Surrogate-model predictions

SiC (F-43m), Ca migration by the vacancy mechanism, 3C, on Si's site, paired with a vacancy of Si, charge -4 by ML-predicted DFT (r2SCAN) => migration barrier 4.1 eV